| compound | space group | theory | universal anisotropy |
|---|---|---|---|
| Sr8As4OF2 | I4/mmm | ML-r2SCAN+rVV10 | 0.160 |